ZnGeSiO5 (space group C2/c), missing zinc atom (VZn) | ML-HSE06 (remark: further charges may be stable) | (+1/0) CTL below the CBM 4.26 eV
AgSr2BO4 (space group I-42m), missing boron atom (VB) | ML-r2SCAN with HSE06 band edges (remark: further charges may be stable) | (+1/0) CTL below the CBM 2.43 eV
GeSi3O8 (space group P3221), Fe on Ge's site | ML-r2SCAN with HSE06 band edges (remark: further charges may be stable) | (+1/0) CTL below the CBM 5.69 eV
Ba4Sn3O10 (space group I4/mmm), Pm on Ba's site | ML-HSE06 (remark: further charges may be stable; 4f levels left out) | (+1/0) CTL below the CBM 0.00 eV
ordered In0.5Al0.5P (space group P-4m2), substitutional magnesium on the indium site (MgIn) | ML-HSE06 (remark: further charges may be stable) | (+1/0) CTL below the CBM 2.30 eV
Zn2Ge2AsP3 (space group C2), substitutional manganese on the zinc site (MnZn) | ML-r2SCAN with HSE06 band edges (remark: further charges may be stable) | (+1/0) CTL below the CBM 1.81 eV
MnP4 (space group Cc), substitutional selenium on the phosphorus site (SeP) | ML-r2SCAN with HSE06 band edges (remark: further charges may be stable) | (+1/0) CTL below the CBM 0.48 eV
MgMnSi4O10 (space group P21/c), substitutional nitrogen on the oxygen site (NO) | ML-DD-RSH-CAM (remark: further charges may be stable) | (+1/0) CTL below the CBM 5.89 eV
Li6US6 (space group R-3m), substitutional iodine on the sulfur site (IS) | ML-r2SCAN+rVV10 with HSE06 band edges (remark: further charges may be stable) | (+1/0) CTL below the CBM 1.01 eV
MnTiN2 (space group P4/nmm), substitutional aluminum on the titanium site (AlTi) | ML-r2SCAN with HSE06 band edges (remark: further charges may be stable) | (+1/0) CTL below the CBM 1.16 eV
SrMg2N2 (space group P-3m1), Ga on N's site | ML-HSE06 (remark: further charges may be stable) | (+1/0) CTL below the CBM 1.41 eV
Zn2Ta2O7 (space group P21212), interstitial tantalum (Ta_{i}) | ML-DD-RSH-CAM (remark: further charges may be stable) | (+1/0) CTL below the CBM 1.08 eV
Ag2GaAlO4 (space group P-3m1), substitutional rhenium on the aluminum site (ReAl) | ML-HSE06 (remark: further charges may be stable) | (+1/0) CTL below the CBM 0.55 eV
BaSi2 (space group C2/c), missing silicon atom (VSi) | ML-DD-RSH-CAM (remark: further charges may be stable) | (+1/0) CTL below the CBM 0.47 eV
Rb8ThMo6O24 (space group C2/c), missing thorium atom (VTh) | ML-r2SCAN with HSE06 band edges (remark: further charges may be stable) | (+1/0) CTL below the CBM 3.70 eV
Zn2TaN3 (space group Cmc21), substitutional holmium on the zinc site (HoZn) | ML-HSE06 (remark: further charges may be stable; 4f levels left out) | (+1/0) CTL below the CBM 0.18 eV